Approximate values from a learned model for real and hypothetical materials:

Crystal; Functional; Valence-band edge of the film above that of the substrate [eV]
potassium magnesium fluoride (100)/copper aluminum diselenide (101) heterojunction; ML-r2SCAN+rVV10 with HSE06 band edges; -4.64